{"formula": "SrY3Ni2", "sg": "Cmcm", "xc": "ML-r²SCAN", "magnetic moment [μB per atom]": 0.003}
{"formula": "Ca9V2Cu3NiN2", "sg": "P4mm", "xc": "ML-r²SCAN", "magnetic moment [μB per atom]": 0.001}
{"formula": "AcO8TlW2", "sg": "C2/c", "xc": "ML-r²SCAN", "magnetic moment [μB per atom]": 0.000}
{"formula": "TlTi3Cu4Al8Se16", "sg": "I-4", "xc": "ML-HSEsol", "magnetic moment [μB per atom]": 0.063}